Machine-learning estimates, not calculations

At the ML-predicted HSE06 level, C on Ge's site next to Sc on Ge's site in rutile GeO2 in P42/mnm shows a binding energy (positive if they attract) (C_Ge(0) + Sc_Ge(0) → C_Ge–Sc_Ge(0)) of 1.06 eV.

According to ML-HSE06, a defect pair of a Na interstitial defect and Pd substituting for C (Na(i)–Pd(C)) in 4H-silicon carbide in #186 (remark: shallow levels aren't counted) has a transition level below conduction band (+2/+1) of 2.37 eV.

According to ML-estimated HSE06, Cd migration by the interstitial mechanism in InP in F-43m (zinc-blende, charge +2) has a migration barrier of 0.79 eV.

At the ML-predicted HSE06 level, a defect pair of Mo substituting for Sn and Fe substituting for Sn (MoSn–FeSn) in cassiterite (stannic oxide) shows a binding energy (positive if they attract) (Fe_Sn(0) + Mo_Sn(0) → Fe_Sn–Mo_Sn(0)) of 0.15 eV.

According to ML-estimated HSE06, a defect pair of F substituting for S and Cu substituting for Mo (FS–CuMo) in 2H-molybdenum(IV) sulfide has a binding energy (positive if they attract) (Cu_Mo(-2) + F_S(0) → Cu_Mo–F_S(-2)) of 1.61 eV.

According to estimated HSE06, a defect pair of a Li interstitial defect and a H interstitial defect (Li(i)–H(i)) in zinc(II) oxide (remark: shallow levels aren't counted) has a transition level above valence band (+2/0) of 2.52 eV.

According to ML-estimated HSE06, a defect pair of a Na interstitial defect and W substituting for Hf (Na(i)–W(Hf)) in baddeleyite-type hafnium dioxide has a binding energy (positive if they attract) (Fermi level at the conduction band's bottom) of 1.02 eV.

According to estimated HSE06, a defect pair of the O self-interstitial and Re substituting for Hf (O(i)–Re(Hf)) in monoclinic HZO in #7 (an ordered alloy) (remark: shallow levels aren't counted) has a transition level below conduction band (-2/-3) of 0.79 eV.

At the ML-HSE06 level, Mg on Zn's site next to interstitial H in InGaZnO4 in P2/m (an ordered alloy) shows a binding energy (positive if they attract) (Mg_Zn(0) + H_i(+1) → Mg_Zn–H_i(+1)) of 0.03 eV.

At the surrogate HSE06 level, Nb on Ca's site next to Si on Ca's site in CaF2 in Fm-3m (remark: shallow levels aren't counted) shows a transition level above valence band (-1/-2) of 8.51 eV.

According to ML-estimated HSE06, a defect pair of a Cu interstitial defect and Cd substituting for Al (Cu(i)–Cd(Al)) in alpha-aluminium oxide in #167 has a binding energy (positive if they attract) (Fermi level at the valence band's top) of -0.12 eV.

At the surrogate HSE06 level, a defect pair of Ta substituting for La and Cl substituting for O (TaLa–ClO) in A-lanthanum(III) oxide (remark: shallow levels aren't counted) shows a transition level above valence band (+3/+1) of 4.22 eV.